{"formula": "Bi2WO6 (BWO)", "sg": "Fmm2", "xc": "ML-r²SCANh", "energy of formation [eV/atom]": -1.80}
{"formula": "TiVO4", "sg": "C2/m", "xc": "ML-DFT (r2SCAN)", "mean electron mass [m_e]": 3.8}